ML-r²SCAN gives GaOsCr (space group P-62m) a plasma frequency ω_p of 2.35 eV.

ML-r²SCAN gives GdNaRb2H6 (space group Pmna) an enthalpy of formation of -0.36 eV per atom.

ML-HSE06 + spin-orbit coupling predicts that MgSe/In0.25Ga0.75As on GaAs(110) (remark: this method failed a lab check) has a valence-band offset (MgSe minus In0.25Ga0.75As) of -1.87 eV.

ML-r2SCAN with HSE06's shift predicts that amorphous Zn37In31Si27Hf5 oxide (remark: a learned potential made the glass; this method failed a lab check) has a predicted E_Tauc of 3.18 eV.

ML-r²SCAN predicts that RhPd3AlMg2Hf12 (space group P-6) has a compression modulus of 121 GPa.

an ML model of a learned potential gives amorphous S0.72Se0.28 a mass density of 2.59 g/cm³.

ML-r2SCAN+rVV10 gives amorphous silicon aluminum oxynitride (Si0.56Al0.44O0.927N0.568) (remark: a learned potential made the glass) a mass density of 2.89 g/cm³.

ML-r²SCAN predicts that the (100) surface of SnPtO4 (space group I4_1md) has a surface energy per unit area of 1.48 J m⁻².

ML-r2SCAN+rVV10 with HSE06 band edges predicts that the Ni(100)/1L-HfS2 junction (remark: this method failed a lab check) has an electron barrier height of 0.43 eV.

ML-HSE06 gives the (101) surface of Al2SeTe2 (space group I4_1md) (from the bulk band edges) a VBM depth below vacuum of 5.91 eV.

ML-r2SCAN, quasi-harmonic to first order predicts that Cu2SiO4 (space group I-42d) has an average linear CTE at 300 K (r2SCAN) of 4.8 10⁻⁶/K.

ML-r²SCAN predicts that amorphous Si71La16Ti13 oxide (remark: a learned potential made the glass) has a static dielectric constant ε_0 of 7.7.

ML-r²SCAN gives the (10-14) surface of InN (space group P6_3/mmc) a vacuum work function of 4.77 eV.

ML-r2SCAN+U gives TiPtSF6 (space group Pmmn) a compression modulus of 26.2 GPa.

ML-r2SCAN+rVV10 predicts that Ca10Ti15S16O24 (space group Cc) (temperature: 300) has a r2SCAN-BTE orientationally averaged lattice thermal conductivity at 300 K in the isotopically pure limit of 2.11 W/(m·K).

ML-HSE06 gives the (111) surface of SrNaAs (space group P4/nmm) (from the bulk band edges) a VBM depth below vacuum of 2.96 eV.

ML-r2SCAN+rVV10 predicts that amorphous Ti64S27Si9 oxide (remark: a learned potential made the glass) has a Young's modulus of 75 GPa.

ML-r²SCAN gives Y2MgRu2 (space group Cmmm) a predicted VBM–CBM gap of 0.00 eV.

ML-r2SCAN+rVV10 with HSE06 band edges gives a tellurium antisite on the terbium site (Te_Tb) in TbLiTe2 (space group I-42d) (remark: further charges may be stable; 4f levels left out) a charge-state transition level (0/-) referenced to the VBM of 1.00 eV.

ML-r2SCAN with hybrid band edges predicts that the Ti0.9Zn0.1O1.9/1L-MoS2 heterojunction (remark: a learned potential made the glass; this method failed a lab check) has a conduction band offset (CBO, barrier for electrons) of 0.54 eV.

ML-r²SCAN predicts that SiP3O9 (space group P312) has an electron effective mass m* of 1.01 m_0.

ML-r2SCAN+rVV10 gives C7H14N4O5S (space group P1) an enthalpy of formation of -0.45 eV per atom.

ML-r2SCAN+rVV10 with HSE06 band edges gives I4/m Ba2CaWO6(001) on F-43m GaAs(111)A, fit 3 a valence-band offset (Ba2CaWO6 minus GaAs) of -3.19 eV.

ML-r2SCAN, from the Fermi surface gives Sr32Ca2Ag3N9 (space group C2/m) an average unscreened plasma frequency of 1.59 eV.

ML-r²SCAN predicts that NiNa2Te2 (space group Cmc2_1) has an ε_∞ of 8.3.

ML-r2SCAN+rVV10 predicts that W(110) on ZrC(110) (rock salt structure) (remark: this method failed a lab check) has a W_sep of 4.89 J m⁻².

ML-HSE06 predicts that MgY2GdNa3TeSe6 (space group P-1) has a predicted VBM–CBM gap of 2.46 eV.

ML-r2SCAN+rVV10 gives a film of TiAl(101) on SnO2(110) (remark: this method failed a lab check) a W_sep of 3.00 J m⁻².

ML-r2SCAN+rVV10 with HSE06 band edges gives monolayer MoSi2N4 on As(01-12) (remark: this method failed a lab check) an electron barrier height of 0.78 eV.

ML-r²SCAN predicts that an amorphous SiO2/HfO2 stack with an oxide layer whose cations are 50% barium and 50% zirconium (remark: a learned potential made the glass; this method failed a lab check; the HfO2 is largely crystalline) has a ΔV_th of -0.860 V.

ML-r²SCAN gives amorphous Si42Ta30La28 oxide (remark: a learned potential made the glass) a predicted band gap (tail states included) of 4.11 eV.

ML-HSE06 predicts that C6H5O2Nd (space group P-1) (remark: 4f levels left out) has a predicted VBM–CBM gap of 4.33 eV.